Estimates for ideal, clean interfaces

Crystal & Method & Remark & Result \\
\hline
Re(0001) on KMgF3(110) (cubic perovskite structure) & surrogate r2SCAN+rVV10 & this method failed a lab check: a work of adhesion's change between two substrates & interface separation energy 0.58 J m-2 \\
cubic SrO(100) with an orthorhombic TlF3(101) overlayer & surrogate r2SCAN+rVV10 & - & work of separation per unit area 1.61 J m-2 \\